Neural-network predictions for materials that may not exist (not first-principles results)

[ML-r2SCAN+rVV10] bilayer CdPb2O2Cl2 (remark: this method failed a lab check): work of adhesion (Wad) = 0.358 J m-2